Surrogate-model predictions

Formula  Symmetry  Case  Method  Remark  Result
β-Ga2O3  -  complex of a Li_Ga substitution and an extra, interstitial F atom  ML-predicted HSE06  shallow levels aren't counted  0/-1 charge-state transition energy above the VBM 1.49 eV
hafnon, HfSiO4  -  Ga on Hf's site next to Na on Hf's site  ML-predicted HSE06  shallow levels aren't counted  location of ε(-1/-2) above the valence band edge 1.24 eV
monoclinic HfO2  P21/c  vacancy on the O sublattice and N at an interstitial site on neighbouring sites  ML-predicted HSE06  shallow levels aren't counted  ε(+5/+4) above the valence band maximum 0.64 eV
rock-salt MgO  -  first-neighbour pair formed by Ti at a site normally held by Mg and a single Lu atom replacing Mg  surrogate HSE06  shallow levels aren't counted  +1/0 ionization level above the VBM 6.22 eV
quartz (SiO2)  P3221  1NN complex of a single Y atom replacing Si with S substituting for O  ML-HSE06  shallow levels aren't counted  +4/+3 charge-state transition energy above the VBM 0.33 eV
silicon  -  extra, interstitial manganese atom beside platinum substituting for silicon  ML-HSE06  shallow levels aren't counted  +1/0 level relative to the VBM 0.67 eV
wurtzite ZnO  P63mc  nearest-neighbor pair of a nickel atom at an interstitial site and an extra, interstitial lithium atom  estimated HSE06  shallow levels aren't counted  +2/+1 thermodynamic level (from VBM) 1.72 eV
monoclinic ZrO2  -  Mn_i-O_i pair  estimated HSE06  shallow levels aren't counted  transition level above valence band (+2/+1) 2.08 eV